Values estimated by a neural network for materials that may not exist (not calculations):

ML-r²SCAN predicts that CaZn(TeO3)2 (Pmma) has an electron effective mass of 1.5 electron masses.

ML-r²SCAN predicts that the Cd3Ti/amorphous HfO2 interface, with 2 interfacial O atoms per nm² (remark: a learned potential made the glass; this method failed a lab check) has an effective work function of 3.8 eV.

ML-r²SCAN gives a ZrC/Si (110) Schottky contact, with Ti segregation an interface energy of 0.5 J/m².

ML-r²SCAN gives trigonal Ba3O9Os2Sr (P-3m1) a hole mass of 2.9 m_e.

ML-HSE gives Ti on N's site in Ge3N4 (P31c) (remark: further charges may be stable) a transition level above valence band (0/-1) of 3.0 eV.

ML-r²SCAN+U predicts that the (104) surface of Cs3Cr(OH)6 (I4mm) (from the bulk band edges) has an ionization energy of 3.4 eV.

ML-r²SCAN gives rhombohedral F6MgNi (R-3) a shear modulus of 41 GPa.

ML-r²SCAN+rVV10 gives the (111) surface of K3BiS3 (P213) a surface energy of 0.4 J/m².

ML-HSE06 + spin-orbit coupling predicts that Si0.15625Ge0.84375/Ge on Si0.375Ge0.625(001) (remark: this method failed a lab check) has a hole barrier from the first layer into the second of -0.2 eV.

ML-r²SCAN gives a ScSi/InAs (001) Schottky contact an interface energy of -0.2 J/m².

ML-r²SCAN predicts that tetragonal O4ScV(114) surface (I4_1/amd) has a surface energy of 0.7 J/m².

an ML model of a learned potential gives amorphous Mg90Sc10 oxynitride with 36% N a density of 3.0 g/cm³.